These calculated values have been blurred a little, so none is exact

{"compound": "monoclinic HfO2", "space_group": "P21/c", "system": "Sn on Hf's site next to a vacancy of Hf", "method": "approximate HSE06", "remark": "the host may rearrange around Sn_Hf–v_Hf(0); the host may rearrange around Sn_Hf–v_Hf(-1); Sn_Hf–v_Hf can rearrange into a lower defect", "E_c − ε(0/-) [eV]": 4.47}